ML-r²SCAN+rVV10 shifted to the HSE06 gap gives LiCoS$_4$C$_4$N$_4$ in No. 10 a predicted absorption onset energy minus bandgap of 0.114 eV.
ML-r²SCAN+rVV10 with HSE06 band edges predicts that Cmcm Pd3Te2(021) on R3m GeTe(11-20) (remark: this method failed a lab check) has a hole Schottky barrier of -0.01 eV.